Surrogate-model predictions

An oxygen interstitial beside molybdenum at a gallium site in β-Ga2O3 was studied in surrogate HSE06, where its energy released by the reaction Mo_Ga(+2) + O_i(+1) → Mo_Ga–O_i(+3) equals -0.04 eV. Sb migration by the interstitial mechanism in Y3Al5O12 [Ia-3d] (garnet, charge +5) was studied in ML-estimated HSE06, where its kinetic barrier to long-range diffusion equals 2.09 eV. Within ML-HSE06, the interstitial Bi atom in the +3 charge state in hafnon, HfSiO4 is found to have a migration enthalpy of 1.34 eV. Within ML-HSE06, the 1NN complex of the Si_Ga substitutional defect with an extra Li atom between lattice sites in In0.5Ga0.5As, with In and Ga in alternate (001) planes (the real alloy is mostly random) is found to have a neutral binding energy of -0.37 eV. Within ML-predicted HSE06, substitutional W on the S site and Co at an interstitial site on neighbouring sites in 2H-WS2 [P63/mmc] (remark: shallow levels aren't counted) is found to have a transition level above valence band (+1/0) of 0.64 eV. The nearest-neighbour configuration of a single Si atom replacing Mo and one N atom in place of a host S atom in 2H-MoS2 was studied in ML-HSE06, where its pair binding energy for a Fermi level at the valence band's top equals 0.24 eV. Interstitial C atoms in charge state 0 in zinc-blende CdTe was studied in surrogate HSE06, where its long-range migration barrier equals 0.83 eV. Ru(Si) diffusing via V(Si) in NiSi2 (fluorite-type) was studied in ML-predicted r2SCAN, where its migration barrier equals 2.04 eV.